MnNd2Pd2Pt6 in Pm-3m by ML-r²SCAN -> electrical resistivity at 300 K 18 μΩ cm
B14CaMg in Imma, Be dopant on a B site (Be(B)), at the defect's most favorable μ limit by ML-r2SCAN with HSE06 band edges (remark: further charges may be stable) -> formation energy with the Fermi level at midgap 1.7 eV
BiAsS3 in Pnn2 by ML-r²SCAN -> bulk modulus B0 19 GPa
Na3Zn2 in P4/mmm, (001) surface by an ML model of the study of adsorption in HSE06 (starting from r2SCAN+rVV10's structures) -> HSE06 ΔE_ads(H) 0.0 eV
crystalline NbIrN2 electrode on amorphous ZrO2 by ML-r²SCAN (remark: a learned potential made the glass; this method failed a lab check) -> effective work function 4.1 eV
Ge0.875Si0.125/Ge0.46875Si0.53125 heterojunction, pseudomorphic on Si(001) by ML-HSE06 with spin–orbit coupling (remark: this method failed a lab check) -> CBO (second layer − the first layer) -0.2 eV
Cd3Ru on amorphous Al2O3 by ML-r²SCAN (remark: a learned potential made the glass) -> work of adhesion Wad for rigid separation 0.6 J/m^2
amorphous calcium aluminum barium oxide (Al/(Ca+Al+Ba) = 0.18, Ba/(Ca+Al+Ba) = 0.15) by ML-r2SCAN+rVV10 (remark: a learned potential made the glass) -> volumetric mass density 3.5 g/cm^3